Estimated by a model fitted to DFT

Cu6Sn5 (100)/Ti5Se4 (100) | ML-estimated r2SCAN+rVV10 | work per unit area to separate the interface into two free surfaces 0.9 J m-2
SnSb2Te4 (0001)/CaCN2 (01-12) | ML-estimated r2SCAN+rVV10 | work per unit area to separate the interface into two free surfaces 0.3 J m-2